Estimated by a model fitted to DFT

estimated r²SCAN+rVV10 predicts that Fd-3m Si(111) on F-43m GaP(111)A has an ideal work of separation of 2 J m-2.

estimated r²SCAN+rVV10 predicts that Pnma LaYO3(100) on P42/mnm RuIn3(101) has an ideal work of separation of 1.1 J m-2.

estimated r²SCAN+rVV10 predicts that YB4 (100) deposited on orthorhombic BaTiO3 (010) (remark: this method failed a lab check: work of separation) has an ideal work of separation of 1.1 J m-2.

estimated r²SCAN+rVV10 gives β-W (111) deposited on TiSi2 (001) [Fddd] an ideal work of separation of 5.2 J m-2.

estimated r²SCAN+rVV10 predicts that Im-3m Ir3Ge7(110) on Fm-3m PbF2(111) (remark: this method failed a lab check: work of separation) has an ideal work of separation of 0.8 J m-2.

estimated r²SCAN+rVV10 gives Ti (0001) deposited on Ni3B (010) an ideal work of separation of 5.9 J m-2.

estimated r²SCAN+rVV10 gives PrMg2 (100) deposited on Zr2Ni (110) an ideal work of separation of 2.6 J m-2.

estimated r²SCAN+rVV10 gives TiSi2 (001) [Fddd] deposited on Cu2O (110) (remark: this method failed a lab check: work of separation) an ideal work of separation of 2.6 J m-2.

estimated r²SCAN+rVV10 predicts that LuPd (100) deposited on LiCl (100) (remark: this method failed a lab check: work of separation) has an ideal work of separation of 0.5 J m-2.

estimated r²SCAN+rVV10 gives Cmcm CaTi2O4(010) on Pn-3m Cu2O(111) (remark: this method failed a lab check: work of separation) an ideal work of separation of 2.5 J m-2.

estimated r²SCAN+rVV10 predicts that Os (10-10) deposited on Dy (10-11) has an ideal work of separation of 4.3 J m-2.

estimated r²SCAN+rVV10 predicts that KAuO2 (011) deposited on TiO2 (100) [P42/mnm] has an ideal work of separation of 0.7 J m-2.

estimated r²SCAN+rVV10 gives Re(0001) on IrO2(110) (rutile structure) (remark: this method has passed no lab check, and failed one on pairs that react) an ideal work of separation of 3.5 J m-2.

estimated r²SCAN+rVV10 gives P63/mmc Ru(0001) on I4/mmm Pt2Si(101) an ideal work of separation of 3.5 J m-2.

estimated r²SCAN+rVV10 gives Pmmn Cu3Al(021) on Pmc21 AlInN2(010) [wurtzite (10-10)] (remark: this method failed a lab check: work of separation) an ideal work of separation of 2.1 J m-2.

estimated r²SCAN+rVV10 predicts that Fe3Si (100) deposited on CuAu (101) has an ideal work of separation of 3.3 J m-2.

estimated r²SCAN+rVV10 predicts that PtSi (101) deposited on SrMg2Sb2 (10-11) (remark: this method failed a lab check: work of separation) has an ideal work of separation of 1.2 J m-2.

estimated r²SCAN+rVV10 gives F-43m BP(110) on P-62m CaP(10-10) an ideal work of separation of 1.6 J m-2.

estimated r²SCAN+rVV10 predicts that P4/mmm CoPt(001) on R-3m Sr2NI(10-14) (remark: this method failed a lab check: work of separation) has an ideal work of separation of 1.2 J m-2.

estimated r²SCAN+rVV10 predicts that Y4C5 (110) deposited on monoclinic ZrO2 (111) (remark: this method failed a lab check: work of separation) has an ideal work of separation of 1.7 J m-2.

estimated r²SCAN+rVV10 predicts that LaOCl (001) deposited on NdB3O6 (10-1) has an ideal work of separation of 0.4 J m-2.

estimated r²SCAN+rVV10 gives Zr3Ge (100) deposited on Er (10-10) an ideal work of separation of 2.9 J m-2.

estimated r²SCAN+rVV10 predicts that the interface between Pt (001) and scheelite-structured CaWO4 (112) (remark: this method failed a lab check: a work of adhesion's change between two substrates) has an ideal work of separation of 0.8 J m-2.

estimated r²SCAN+rVV10 predicts that Pm-3m MgAg(100) on R-3m Sr3P2O8(01-12) (remark: this method failed a lab check: work of separation) has an ideal work of separation of 0.8 J m-2.